amorphous Al0.87Zn0.13O1.435 by ML-r²SCAN with HSE06's shift (remark: a learned potential made the glass; this method failed a lab check) => estimated Tauc gap 4.80 eV
Rb2LiGaAs2 [Ibam] by ML-hybrid DFT (HSE06) => estimated band gap 1.73 eV
amorphous As53Ge8Sb13Se10Te16 by an ML model of a learned potential => density 5.10 g/cm³
Ru2Ta [I4/mmm] by ML-DFT (r2SCAN) => estimated band gap 0.00 eV